Surrogate-model predictions

| crystal | symmetry | system | functional | remark | result |
|---|---|---|---|---|---|
| monoclinic ZrO2 | P21/c | N at a site normally held by O and an empty Zr lattice site side by side | ML-HSE06 | shallow levels aren't counted | CBM-referenced depth of ε(-3/-5) 2.07 eV |
| HfZrO4 | Pc | Be occupying one Zr site directly beside As substituting for Hf, an ordered alloy | ML-predicted HSE06 | shallow levels aren't counted | depth of the -1/-3 level below the CBM 1.87 eV |
| litharge-type SnO | - | phosphorus substituting for oxygen paired with sulfur in place of one oxygen atom | surrogate HSE06 | shallow levels aren't counted | distance of the +2/+1 level below the conduction band 0.43 eV |
| alpha-quartz SiO2 | P3221 | nearest-neighbour pair of the Zn_Si substitutional defect and an empty O lattice site | ML-estimated HSE06 | shallow levels aren't counted | energy of the 0/-1 transition below the conduction band bottom 3.69 eV |
| bixbyite In2O3 | - | one Cr atom in an interstitial position immediately neighbouring C occupying one O site | surrogate HSE06 | shallow levels aren't counted | distance of the +6/+5 level below the conduction band 1.41 eV |
| orthorhombic Si2N2O | - | interstitial H and Li at a site normally held by Si on neighbouring sites | ML-predicted HSE06 | shallow levels aren't counted | -2/-4 transition level relative to the CBM (downward) 0.2 eV |
| bulk 2H-MoS2 | - | La on Mo's site next to a vacancy of S | ML-HSE06 | shallow levels aren't counted | transition level below conduction band (-1/-2) 0.15 eV |
| β-Ga2O3 | - | V_O defect adjacent to substitutional B on the Ga site | surrogate HSE06 | shallow levels aren't counted | E_C − ε(+2/0) 0.89 eV |
| rutile TiO2 | P42/mnm | complex of beryllium substituting for titanium and a chlorine interstitial | estimated HSE06 | shallow levels aren't counted | distance of the -2/-3 level below the conduction band 0.32 eV |
| zircon (ZrSiO4) | - | titanium on the zirconium site paired with interstitial hydrogen | ML-estimated HSE06 | shallow levels aren't counted | E_C − ε(0/-2) 1.26 eV |
| hafnon, HfSiO4 | - | interstitial N as a nearest neighbour of C at a site normally held by Hf | ML-predicted HSE06 | shallow levels aren't counted | ε(-2/-3) measured down from the conduction band edge 1.86 eV |
| baddeleyite-type HfO2 | - | P-on-Hf substitution and a vacancy on the O sublattice side by side | ML-HSE06 | shallow levels aren't counted | ε(-4/-5) measured down from the conduction band edge 0.16 eV |
| cuprite Cu2O | - | 1NN complex of the La-on-Cu substitution with Fe at an interstitial site | ML-estimated HSE06 | shallow levels aren't counted | +2/+1 thermodynamic level below the CBM 0.92 eV |
| zinc-blende SiGe | F-43m | substitutional I on the Si sublattice next to In replacing a Si atom, an ordered alloy | ML-HSE06 | shallow levels aren't counted | energy of the +2/0 transition below the conduction band bottom 0.61 eV |
| 3C-SiC | - | interstitial Be in the first coordination shell of the N_C substitutional defect | ML-predicted HSE06 | shallow levels aren't counted | distance of the +3/+1 level below the conduction band 0.89 eV |
| wurtzite AlN | - | Sn_Al substitution beside a Be_Al substitution | surrogate HSE06 | shallow levels aren't counted | +1/0 transition level relative to the CBM (downward) 5.14 eV |
| c-BAs | - | N interstitial with As occupying one B site as its nearest neighbour | ML-estimated HSE06 | shallow levels aren't counted | E_C − ε(+1/0) 0.36 eV |